Estimates, from a fitted model

For each compound: ML-estimated highest phonon frequency [cm⁻¹]; ML-estimated formation enthalpy [eV/atom]
GdSbO4: 755, -2.7
As1.4I0.6O3: 899, -1.2
beryllium sodium rhenium oxide Be2NaReO6 [Fm-3m, No. 225]: 1084, -2.2
Cr0.4B0.6GeTe3: 624, -0.17
KMgO7P2Rb: 1160, -2.7
barium strontium cadmium phosphide Ba0.7Sr0.3Cd2P2: 258, -0.71
cesium tantalum oxide CsTaO3: 640, -2.9
strontium terbium oxide Sr3Tb4O9: 644, -3.6
Rb-Ag-Os compound RbAgOs2: 281, 0.36
rubidium gallium telluride RbGaTe2: 226, -0.8
Xe0.7Dy0.3: 150, -0.60
terbium lanthanum oxide TbLaO3 [P63cm, No. 185]: 581, -3.8
CsC2O: 2194, -0.64
Eu2Sm4Pr6Te9S8: 265, -2.0
Tl2CrInReF12: 693, -2.4
terbium vanadium palladium oxide Tb3VPd3O13: 739, -2.2